Predictions of a model fitted to DFT for real and hypothetical materials (not first-principles results).

Pt3Sc on amorphous Al2O3 / ML-r²SCAN (remark: a learned potential made the glass; this method failed a lab check) / effective work function of the metal on the dielectric 4.67 eV
Pb3InSe3Br in Pm-3m / ML-r²SCAN+rVV10 / modulus of rigidity (G) 20.0 GPa
Ag2CdGeTe4 in I-42m / ML-DD-RSH-CAM with spin-orbit coupling / predicted energy gap 0.64 eV
YPtAuAl5 in Imm2 / ML-r²SCAN / modulus of rigidity (G) 57 GPa